Surrogate-model predictions (not calculations).

ML-r2SCAN+U+rVV10 predicts that VCo$_3$Br$_6$Cl$_4$ (Cmc2$_1$) (at 300 kelvin) has a lattice thermal conductivity κ$_l$ in the absence of isotopic disorder of 1.04 W/(m·K).
ML-r2SCAN meta-GGA predicts that W-doped Ta at 450 K has a ΔG$_{seg}$ (bulk → GB) of -0.16 eV.
ML-r2SCAN meta-GGA gives Sr7NdAlSi3O16 (P-31c) a heat of formation of -3.29 eV/atom.
ML-r2SCAN+rVV10 predicts that 1L-BiOCl in contact with V(110) has a rigid work of separation of 2.56 J/m².
ML-r2SCAN+rVV10 with HSE06 band edges predicts that monolayer MoSSe (S side down) on TiTe2 (remark: this method failed a lab check) has a Φ$_{Bn}$ of 0.63 eV.
ML-r2SCAN meta-GGA gives RbCaSbO$_4$ (P2$_1$/c) (temperature: 300) a direction-averaged phonon thermal conductivity of the isotopically pure crystal at 300 K from the Boltzmann transport equation with r2SCAN of 2.18 W/(m·K).
ML-r2SCAN meta-GGA gives Zn$_5$Ga$_2$ (I4/mmm) an estimated E$_{gap}$ of 0.00 eV.
ML-r2SCAN meta-GGA predicts that amorphous (In$_2$O$_3$)$_{0.55}$(SnO$_2$)$_{0.372}$(WO$_3$)$_{0.078}$ (remark: a learned potential made the glass) has a static relative permittivity of 16.4.
ML-r2SCAN meta-GGA predicts that amorphous Co$_{71}$W$_3$B$_{26}$ (remark: a learned potential made the glass) has a per-atom formation energy of 0.02 eV/atom.
ML-r2SCAN+rVV10 predicts that an Ag$_2$SeO$_4$(011) (Fddd)/ZrO$_2$(100) (Pca2$_1$) stack (remark: this method failed a lab check) has a work of separation per unit area of 1.16 J/m².
ML-revTPSS predicts that In9Co3As7N2 (I4/mmm) has an estimated E$_{gap}$ of 0.00 eV.
ML-PBEsol+SOC predicts that Ca$_8$Ag$_3$P$_9$Pt$_4$ (R$\bar{3}$m) has a resistivity ρ at 300 K of 51 uOhm cm.